Surrogate-model predictions

Formula & Space group & System & Method & Binding energy for Fermi level in the middle of the gap (positive if bound) [eV] \\
\hline
α-Al2O3 & R-3c & P on Al's site next to interstitial K & surrogate DFT-HSE06 & -0.57 \\
monoclinic hafnium dioxide & - & ($\mathrm{O_{i}}$–$\mathrm{Na_{i}}$) defect complex & surrogate DFT-HSE06 & 0.95 \\